However they are worded, all statements below give machine-learned estimates of the named method's results, not calculations or measurements. Some random noise has been added.

According to ML-estimated HSE06, the interstitial binding energy (relative to the existing neutral cluster and a distant neutral interstitial, positive if bound) for an interstitial tungsten atom attached to a single Sb4V defect in diamond cubic Si (Fd-3m) equals 1.3 eV.
Next is the Ag(111)/C49-structured TiSi2(111) interface after the addition of 0.93 ML of fluorine (remark: this method has passed no lab check, and failed one on pairs that react), where ML-estimated r2SCAN+rVV10 puts the relaxed film-substrate work of separation at about 0.7 J m⁻².
The ML-estimated r2SCAN number for the segregation energy (minimum dopant energy over interface sites minus its energy within the semiconductor) of the B_i defect at the interface between La2Ni3 (relaxed from COD 1540869) and Si(110) (remark: an idealized interface) is -3.5 eV.
The pair binding energy (neutral defects, energy released on pairing) for the complex formed by an interstitial Ag atom and a substitutional Ni impurity at the B site in cubic BAs (F-43m, #216), according to ML-estimated HSE06, is about 2.36 eV.
The overall binding energy that ML-estimated HSE06 assigns to a monovacancy with one C and three In substituted in its first shell in diamond-cubic Ge (Fd-3m) (remark: all defects neutral) is 3.2 eV.
For an interface holding 0.86 ML of chlorine between Ca(111) and C-terminated WC(0001) (remark: not checked against measurements), we find the ML-estimated r2SCAN relaxed interfacial work of separation to be 4.5 J m⁻².
This section concerns single-layer MoSe2 with a single titanium atom replacing Mo sitting right next to a single hafnium atom replacing Mo (remark: all defects neutral), whose pair binding energy in ML-estimated HSE06 is 0.8 eV.
Applied to Ir(111) bonded to OsB2(110) with 4.5e14 atoms/cm² of manganese in between (remark: this method has passed no lab check, and failed one on pairs that react), ML-estimated r2SCAN+rVV10 gives the interfacial work of separation as 4.33 J m⁻².
We report the ML-estimated r2SCAN interfacial segregation energy (energy at the preferred interface site, taking the semiconductor interior as zero) for gallium on the Ge sublattice at the interface between Ni2Ge and Ge(110) (remark: an idealized interface) as about -0.5 eV.
The ML-estimated HSE06 number for the E_bind for neutral pair from neutral constituents (positive if bound) of Ta_i-W_i in zircon-type HfSiO4 is about 1.4 eV.
Result for aluminum at a site normally held by Si placed at the AuGa-on-SiGe(110) interface (remark: an idealized interface), ML-estimated r2SCAN level, interfacial segregation energy: -1.0 eV.
Our ML-estimated HSE06 estimate of the E_bind for neutral defects (positive if bound) for the Se-Se pair (SeGe–SeSi) in zincblende GeSi (F-43m, ordered alloy structure) is about 1.7 eV.
ML-estimated HSE06 predicts the binding energy (positive if they attract) (between neutral defects) for the V(B)-P(B) complex in cubic boron monoarsenide to be 1.9 eV.
